At the ML-r2SCAN+rVV10 level, bilayer Ta$_2$PtSe$_6$ (remark: this method failed a lab check) shows a work of separation of 0.34 J/m².